Surrogate-model predictions for materials that may not exist.

ML-r²SCAN predicts that LaMnIn₅Te₂Pd₁₃ [Fddd, #70] has a shear modulus of 31 GPa.